Machine-learning estimates, not calculations

{"compound": "3C-SiC", "system": "substitutional Ca on the C site adjacent to a vanadium interstitial defect", "method": "estimated DFT-HSE06", "remark": "shallow levels aren't counted", "(2+/3+) triple donor level above the valence band [eV]": 0.14}
{"compound": "monoclinic ZrO2", "space_group": "P2_1/c", "system": "substitutional Si on the O site adjacent to a Fe interstitial defect", "method": "surrogate DFT-HSE06", "remark": "shallow levels aren't counted", "(2+/4+) transition level above the valence band [eV]": 2.51}
{"compound": "β-Si3N4", "system": "substitutional Ba on the Si site adjacent to substitutional Se on the N site", "method": "estimated DFT-HSE06", "remark": "shallow levels aren't counted", "(1-/0) acceptor level above the valence band [eV]": 1.99}
{"compound": "diamond cubic Si", "space_group": "Fd-3m", "system": "O on Si's site next to interstitial N", "method": "ML-DFT-HSE06", "remark": "shallow levels aren't counted", "(0/1+) donor level above the valence band [eV]": 0.67}
{"compound": "baddeleyite-type HfO2", "system": "substitutional Ba on the Hf site adjacent to substitutional Br on the O site", "method": "estimated DFT-HSE06", "remark": "shallow levels aren't counted", "(1+/3+) transition level above the valence band [eV]": 0.89}
{"compound": "HfZrO4", "space_group": "Pc", "system": "La on Zr's site next to a vacancy of Zr, an ordered alloy", "method": "ML-estimated DFT-HSE06", "remark": "shallow levels aren't counted", "(1-/0) acceptor level above the valence band [eV]": 1.09}
{"compound": "wurtzite GaN", "space_group": "P63mc", "system": "Si on Ga's site next to a vacancy of Ga", "method": "estimated DFT-HSE06", "remark": "shallow levels aren't counted", "(1-/0) acceptor level above the valence band [eV]": 1.49}
{"compound": "diamond-cubic Ge", "system": "Sb substitutional adjacent to a Cl interstitial defect", "method": "ML-estimated DFT-HSE06", "remark": "shallow levels aren't counted", "(0/1+) donor level above the valence band [eV]": 0.41}